Estimates for ideal, clean interfaces

At the surrogate r2SCAN+rVV10 level, nickel(110) deposited on tin monosulfide (100) (remark: this method failed a lab check: work of separation) shows an ideal work of separation of 1.77 J/m2.
At the surrogate r2SCAN+rVV10 level, Ta<sub>6</sub>S(100) deposited on zinc diphosphide (001) (remark: this method failed a lab check: work of separation) shows an ideal work of separation of 1.85 J/m2.
According to surrogate r2SCAN+rVV10, Cmcm TiSi2(021) on R-3m Sr2NBr(10-14) (remark: this method failed a lab check: work of separation) has an ideal work of separation of 1.13 J/m2.
According to surrogate r2SCAN+rVV10, molybdenum(110) deposited on nickel fluoride (100) (remark: this method failed a lab check: work of separation) has an ideal work of separation of 1.08 J/m2.
At the surrogate r2SCAN+rVV10 level, Fm-3m AcH2(110) on P6/mmm VB2(10-12) shows an ideal work of separation of 1.9 J/m2.
According to surrogate r2SCAN+rVV10, gallium phosphide (100) deposited on thallium indium disulfide (10-10) has an ideal work of separation of 0.83 J/m2.
According to surrogate r2SCAN+rVV10, platinum(100) deposited on Sc<sub>3</sub>InN(111) has an ideal work of separation of 5.81 J/m2.
At the surrogate r2SCAN+rVV10 level, dicobalt silicide (001) deposited on dititanium nitride (111) shows an ideal work of separation of 4.16 J/m2.
According to surrogate r2SCAN+rVV10, zinc(0001) deposited on niobium phosphide (001) has an ideal work of separation of 3.15 J/m2.
According to surrogate r2SCAN+rVV10, Cmcm CrB(021) on Fm-3m LaN(100) (remark: this method failed a lab check: work of separation) has an ideal work of separation of 3.49 J/m2.
According to surrogate r2SCAN+rVV10, nickel germanide (101) deposited on barium bismuthate (111) (remark: this method failed a lab check: work of separation) has an ideal work of separation of 1.67 J/m2.
According to surrogate r2SCAN+rVV10, La(001) on B-ended NbB2(0001) (aluminium diboride structure) (remark: this method has passed no lab check, and failed one on pairs that react) has an ideal work of separation of 3.96 J/m2.
At the surrogate r2SCAN+rVV10 level, ScNi<sub>2</sub>(110) deposited on PtSn(10-10) shows an ideal work of separation of 2.95 J/m2.
At the surrogate r2SCAN+rVV10 level, indium monotelluride (111) deposited on trinickel boride (010) shows an ideal work of separation of 2.65 J/m2.
At the surrogate r2SCAN+rVV10 level, P42/mnm RuO2(110) on Im-3m Mo(100) shows an ideal work of separation of 5.05 J/m2.
According to surrogate r2SCAN+rVV10, R-3m Y2C(10-14) on Cmcm BaPd(010) has an ideal work of separation of 0.93 J/m2.
According to surrogate r2SCAN+rVV10, copper(111) deposited on Ba<sub>2</sub>TiSi<sub>2</sub>O<sub>8</sub>(100) (remark: this method failed a lab check: work of separation) has an ideal work of separation of 0.74 J/m2.
According to surrogate r2SCAN+rVV10, MgPdF<sub>6</sub>(0001) deposited on titanium trisulfide (001) has an ideal work of separation of 0.42 J/m2.
At the surrogate r2SCAN+rVV10 level, P6222 TaGe2(0001) on Im-3m Cs(111) shows an ideal work of separation of 0.81 J/m2.
According to surrogate r2SCAN+rVV10, TmTl(111) deposited on nickel antimonide (0001) has an ideal work of separation of 2.93 J/m2.
At the surrogate r2SCAN+rVV10 level, nickel nitride (0001) deposited on HfMo<sub>2</sub>(100) shows an ideal work of separation of 5.21 J/m2.
At the surrogate r2SCAN+rVV10 level, Pmmn TaNi3(100) on P4/mmm TaRu(101) shows an ideal work of separation of 5.1 J/m2.
At the surrogate r2SCAN+rVV10 level, Fm-3m CoSi2(111) on P2/c MgWO4(11-1) (remark: this method failed a lab check: work of separation) shows an ideal work of separation of 0.8 J/m2.
According to surrogate r2SCAN+rVV10, La<sub>3</sub>TaO<sub>7</sub>(001) deposited on mercuric fluoride (110) has an ideal work of separation of 2.15 J/m2.
At the surrogate r2SCAN+rVV10 level, PtCoO<sub>2</sub>(0001) deposited on silver gallium telluride (110) (remark: this method failed a lab check: work of separation) shows an ideal work of separation of 3.06 J/m2.
According to surrogate r2SCAN+rVV10, lanthanum tristannide (100) deposited on silver(111) has an ideal work of separation of 1.63 J/m2.
According to surrogate r2SCAN+rVV10, copper(111) deposited on c-BN(111)A (remark: this method failed a lab check: work of separation) has an ideal work of separation of 1.97 J/m2.
According to surrogate r2SCAN+rVV10, C2/m HgCdO2(100) on R-3m NaTlO2(10-14) has an ideal work of separation of 1 J/m2.
At the surrogate r2SCAN+rVV10 level, TbNiSb(110) deposited on barium fluoride (110) shows an ideal work of separation of 0.97 J/m2.
At the surrogate r2SCAN+rVV10 level, calcium(110) deposited on potassium hexachloroplatinate (110) (remark: this method failed a lab check: work of separation) shows an ideal work of separation of 2.88 J/m2.
According to surrogate r2SCAN+rVV10, dicalcium silicate (010) deposited on MgMoN<sub>2</sub>(0001) has an ideal work of separation of 2.19 J/m2.
At the surrogate r2SCAN+rVV10 level, Ti<sub>3</sub>AlN(100) deposited on CaNb<sub>2</sub>O<sub>4</sub>(100) (remark: this method failed a lab check: work of separation) shows an ideal work of separation of 1.84 J/m2.